Rough figures, taken from calculations and perturbed at random

crystal  system  method  donor level (+1/0) above Ev [eV]
corundum (Al₂O₃)  zirconium-hafnium pair (Zr_Al–Hf_Al)  approximate hybrid DFT (HSE06)  6.31